Estimated by a model fitted to DFT

Formula & Functional & Remark & Work of separation [J/m²] \\
\hline
HfSi$_2$(010) (Cmcm) with a CoGe(100) (C2/m) overlayer & estimated r2SCAN+rVV10 & - & 3.8 \\
Pmmn Cu3Al(001) on R-3m GeSb2Te4(0001) & estimated r2SCAN+rVV10 & this method failed a lab check: work of separation & 0.9 \\
NdSb(100) (Fm$\bar{3}$m) with a ZrPtGe(001) (Pnma) overlayer & estimated r2SCAN+rVV10 & - & 1.9 \\
P63/mmc MoTe2(0001) on Fm-3m K2O(111) & estimated r2SCAN+rVV10 & - & 0.2 \\
Hf(10$\bar{1}$0) (P6$_3$/mmc) with a BaPd(111) (Cmcm) overlayer & estimated r2SCAN+rVV10 & - & 2.3 \\
Pm-3m Ba3SnO(100) on Pm-3m TaIr3(100) & estimated r2SCAN+rVV10 & - & 2.8 \\
Al3Sc(111) on GaPO4(01−12) (berlinite structure) & estimated r2SCAN+rVV10 & this method failed a lab check: a work of adhesion's change between two substrates & 1.5 \\
MnF$_2$(100) (P4$_2$/mnm) with a PbF$_2$(110) (Fm$\bar{3}$m) overlayer & estimated r2SCAN+rVV10 & - & 0.5 \\
I4/mmm Na3PaF8(110) on Fd-3m Si(110) & estimated r2SCAN+rVV10 & - & 0.8 \\
Zr$_5$Al$_3$C(10$\bar{1}$0) (P6$_3$/mcm) with a Fe(100) (Im$\bar{3}$m) overlayer & estimated r2SCAN+rVV10 & - & 4.1 \\
I4/mcm Cr5B3(001) on Cmcm HfGe2(001) & estimated r2SCAN+rVV10 & - & 4.3 \\
WSi$_2$(110) (I4/mmm) with a HfGe$_2$(010) (Cmcm) overlayer & estimated r2SCAN+rVV10 & - & 3.3 \\
Ti$_2$InN(0001) (P6$_3$/mmc) with a Pt$_2$B(10$\bar{1}$0) (P6$_3$/mmc) overlayer & estimated r2SCAN+rVV10 & - & 5.5 \\
Hf(10$\bar{1}$0) (P6$_3$/mmc) with a ZrGe$_2$(001) (Cmcm) overlayer & estimated r2SCAN+rVV10 & - & 3.2 \\
Im-3m Mo(110) on Pnma BaCO3(001) & estimated r2SCAN+rVV10 & this method failed a lab check: work of separation & 0.5 \\
Nb$_3$Si(110) (P4$_2$/n) with a Cu(100) (Fm$\bar{3}$m) overlayer & estimated r2SCAN+rVV10 & - & 4.1 \\
Cr(110)/TaN-terminated ε-TaN-type TaN(0001) & estimated r2SCAN+rVV10 & this method has passed no lab check, and failed one on pairs that react & 3.6 \\
P63/mmc Ta2GaC(0001) on Cmcm ZrTe5(021) & estimated r2SCAN+rVV10 & - & 2.3 \\
Bi$_2$Ru$_2$O$_7$(111) (Fd$\bar{3}$m) with a CoSn$_2$(100) (I4/mcm) overlayer & estimated r2SCAN+rVV10 & - & 1.3 \\
ThN(100) (Fm$\bar{3}$m) with an Ir$_4$Si$_5$(001) (P2$_1$/m) overlayer & estimated r2SCAN+rVV10 & - & 2.7 \\
Tc(0001) (P6$_3$/mmc) with a MoO$_2$(100) (P4$_2$/mnm) overlayer & estimated r2SCAN+rVV10 & - & 3.3 \\
TiAl$_3$(112) (I4/mmm) with a Ru$_5$Si$_3$(010) (Pbam) overlayer & estimated r2SCAN+rVV10 & - & 3.9 \\
Ga(111) (Cmce) with a RuB$_2$(100) (Pmmn) overlayer & estimated r2SCAN+rVV10 & - & 2.5 \\
SrPd$_5$(10$\bar{1}$0) (P6/mmm) with a Ta$_4$AlC$_3$(0001) (P6$_3$/mmc) overlayer & estimated r2SCAN+rVV10 & - & 4.7 \\